Properties predicted by machine learning for materials that may not exist (not calculations):

When LaAlFeSn12Pd4 in Im-3 is calculated with ML-r²SCAN, the interband imaginary permittivity ε″ at 5 eV is 5.8. When MgAl2Fe2Co6Sn2B4 in Pmmm is calculated with ML-r²SCAN, the interband imaginary permittivity ε″ at 5 eV is 11.